- BaSrGaSn3Ir2 in Pmm2: ML-DFT-r2SCAN interband ε2 (1.5 eV) 18.3
- Au2ScY in Fm-3m: ML-DFT-r2SCAN interband ε2 (1.5 eV) 6.3
- CdTlZn in P63/mmc: ML-DFT-r2SCAN interband ε2 (1.5 eV) 34.6
- Ni3Pt6Si6Zn in P-62m: ML-DFT-r2SCAN interband ε2 (1.5 eV) 19.6
- Al8CoMg3Pt2W3 in Cm: ML-DFT-r2SCAN interband ε2 (1.5 eV) 24.9
- Ga6Zn6Zr in R-3: ML-DFT-r2SCAN interband ε2 (1.5 eV) 50.1
- MgYZn17 in R3m: ML-DFT-r2SCAN interband ε2 (1.5 eV) 40.7
- Au2HfTc in Fm-3m: ML-DFT-r2SCAN interband ε2 (1.5 eV) 26.7
- KNb4Ti in P-1: ML-DFT-r2SCAN interband ε2 (1.5 eV) 26.1
- B4Ni4Sc in P42/nmc: ML-DFT-r2SCAN interband ε2 (1.5 eV) 23.4
- Al2Cu7Zn2 in Imm2: ML-DFT-r2SCAN interband ε2 (1.5 eV) 15.7
- AgNa2O4Ti3 in P-31m: ML-DFT-r2SCAN interband ε2 (1.5 eV) 9.9